Values estimated by a neural network for possibly hypothetical materials:

When monoclinic Na2ZnGeSe2S2 (C2) is calculated with ML-r²SCAN and r²SCAN+rVV10, the static dielectric constant is 9.4.
When CaYO(BO3) (Pnma) is calculated with ML-DFT-r2SCAN, the static dielectric constant is 9.8.
When triclinic Li3TbCe2Se3O3 (P-1) is calculated with ML-DFT-r2SCAN, the static dielectric constant is 17.2.
When tetragonal MgHgS2 (P-4m2) is calculated with ML-DFT-r2SCAN, the static dielectric constant is 12.0.
We ran ML-r²SCANh on monoclinic Cu2CdSiSeTe3 (Cm) and found that its static dielectric constant is 11.2.
We ran ML-r²SCAN+rVV10 and HSE06 on monoclinic Na2Ag2PaTe4 (C2/m) and found that its static dielectric constant is 14.1.
When trigonal CaSc2O4 (P-3m1) is calculated with ML-DFT-r2SCAN, the static dielectric constant is 18.1.
We ran ML-DFT-r2SCAN on tetragonal Nb6InGaN12 (I-4m2) and found that its static dielectric constant is 93.